| formula | symmetry | functional | predicted energy band gap [eV] |
|---|---|---|---|
| TaNb3Al7B24 | P6mm | ML-DFT-r2SCAN | 0.00 |